Machine-learning estimates, not calculations

* antiperovskite Ti$_{3}$InN(110) grown on tetragonal ZrH$_{2}$(101): surrogate r2SCAN+rVV10 work of separation 3 J/m2